Machine-learning estimates, not calculations

With surrogate r2SCAN+rVV10, we obtain for tetragonal PdHg(101)/orthorhombic Ni₂Si(100) a work of separation of 2.56 J/m².

With surrogate r2SCAN+rVV10, we obtain for tetragonal Ni₃P(110)/hexagonal Dy(101̄0) a work of separation of 3.35 J/m².

Calculations on rhombohedral Ba₂PCl(0001)/rhombohedral AlF₃(0001) with surrogate r2SCAN+rVV10 yield a work of separation of 0.67 J/m².

With surrogate r2SCAN+rVV10, we obtain for cubic Laves phase PrMg₂(111)/trigonal SrMg₂Bi₂(0001) (remark: this method failed a lab check: work of separation) a work of separation of 1.3 J/m².